Output of a DFT surrogate for known or invented materials (not calculations).

At the ML-r2SCAN level, NaPd2Ag [I4/mmm] shows an E_f of -0.05 eV per atom.